Estimated by a model fitted to DFT

hexagonal ThIr₅(112̄1) on a monoclinic Ni₃Sn₄(201̄) substrate
functional: ML-estimated r²SCAN+rVV10
work of separation W_sep: 3.45 J/m^2